Estimated by a model fitted to DFT

{"formula": "film of Ca(001) on Li2O(111) (antifluorite type)", "xc": "ML-predicted r2SCAN+rVV10", "remark": "this method failed a lab check: a work of adhesion's change between two substrates", "ideal work of separation [J m⁻²]": 0.42}
{"formula": "R-3m Bi4Se3(0001) with a Fm-3m TiN(100) overlayer", "xc": "ML-predicted r2SCAN+rVV10", "ideal work of separation [J m⁻²]": 0.64}
{"formula": "P63/mmc WB2(0001) on Fm-3m NbN(100)", "xc": "ML-predicted r2SCAN+rVV10", "ideal work of separation [J m⁻²]": 3.45}
{"formula": "P-6m2 TaN(10-10) with a Fm-3m LaBi(100) overlayer", "xc": "ML-predicted r2SCAN+rVV10", "ideal work of separation [J m⁻²]": 1.23}
{"formula": "P-6m2 ZrTe(10-10) on Pnma Co2Si(001)", "xc": "ML-predicted r2SCAN+rVV10", "ideal work of separation [J m⁻²]": 1.49}
{"formula": "I4/mmm Y2BiO2(001) with a P63/mmc VP(10-10) overlayer", "xc": "ML-predicted r2SCAN+rVV10", "ideal work of separation [J m⁻²]": 2.34}
{"formula": "P63/mmc Ti(0001) on Fmmm Cs2P3(001)", "xc": "ML-predicted r2SCAN+rVV10", "remark": "this method failed a lab check: work of separation", "ideal work of separation [J m⁻²]": 0.35}
{"formula": "Pnma ZrGe(001) on Im-3m Fe(100)", "xc": "ML-predicted r2SCAN+rVV10", "ideal work of separation [J m⁻²]": 2.94}
{"formula": "P63/mmc Na3Sb(10-10) with a Pm-3m TbMg(110) overlayer", "xc": "ML-predicted r2SCAN+rVV10", "remark": "this method failed a lab check: work of separation", "ideal work of separation [J m⁻²]": 0.52}
{"formula": "P63/mmc Tm(10-10) with a Cmcm SrSn(010) overlayer", "xc": "ML-predicted r2SCAN+rVV10", "ideal work of separation [J m⁻²]": 1.18}
{"formula": "film of Pt(001) on BaSO4(100) (baryte type)", "xc": "ML-predicted r2SCAN+rVV10", "remark": "this method failed a lab check: a work of adhesion's change between two substrates", "ideal work of separation [J m⁻²]": 0.53}
{"formula": "Fd-3m Bi2Ru2O7(111) on P63/mmc Pm(0001)", "xc": "ML-predicted r2SCAN+rVV10", "ideal work of separation [J m⁻²]": 4.45}
{"formula": "P-6m2 WC(11-20) with a R-3m B13C2(01-12) overlayer", "xc": "ML-predicted r2SCAN+rVV10", "ideal work of separation [J m⁻²]": 5.3}
{"formula": "Pcca BiGaO3(100) with a P42/nmc HfO2(001) overlayer", "xc": "ML-predicted r2SCAN+rVV10", "ideal work of separation [J m⁻²]": 1.47}
{"formula": "R-3 Y6WO12(01-12) with a Pnma Nb2C(100) overlayer", "xc": "ML-predicted r2SCAN+rVV10", "remark": "this method failed a lab check: work of separation", "ideal work of separation [J m⁻²]": 2.68}
{"formula": "Fm-3m MgSe(100) on Fdd2 PtF4(010)", "xc": "ML-predicted r2SCAN+rVV10", "ideal work of separation [J m⁻²]": 1.36}